A fitted model's guesses for real and hypothetical materials (not first-principles results)

Crystal, Space group, Functional, Visible transmittance T_vis at a film thickness of 10 nm [%]
FeLiAl2, No. 166, ML-r²SCAN, 24
Ca3Pd2Ge4, No. 12, ML-r²SCAN, 32
Zr2Ta2Zn4CuSn4Pt19, No. 115, ML-r²SCAN, 17
CaPdSb2, P4/nmm, ML-r2SCAN+rVV10, 53
TaFeIn2, No. 25, ML-r²SCAN, 18
BiCuTeO6, No. 102, ML-r2SCAN+U, 72
Ca2Pd2Te3, C2/m, ML-r2SCAN+rVV10, 55
Co2NbIn, No. 123, ML-r²SCAN, 16